# Predictions of a model fitted to DFT for materials that may not exist (not simulated directly)

When Y3As2C3OF29 (space group P4/mmm, #123) is calculated with ML-r²SCAN+rVV10, the hole mass is 16 m_e.
We ran ML-r²SCAN+U on the barium aluminum chromium fluoride BaAl2Cr3F16 (space group R-3, #148) and found that its hole mass is 28 m_e.
We ran ML-r²SCAN+U on the thallium nickel manganese oxide Tl2NiMnO6 (space group R3, #146) and found that its hole mass is 2.3 m_e.
We ran ML-r²SCAN on the thallium nickel plutonium oxide Tl2NiPu3O12 (space group R-3m, #166) and found that its hole mass is 6 m_e.
We ran ML-r²SCAN on K5Mg2InCuF14 (space group Pnma, #62) and found that its hole mass is 29 m_e.
We ran ML-r²SCAN+U on Na4Li2Fe3Au3O12 (space group P321, #150) and found that its hole mass is 4 m_e.
When KNpH2Cl8 (space group P-1) is calculated with ML-r²SCAN+U+rVV10, the hole mass is 15 m_e.
When Sb2S3 (space group Cmcm, #63) is calculated with ML-r²SCAN+rVV10, the hole mass is 0.6 m_e.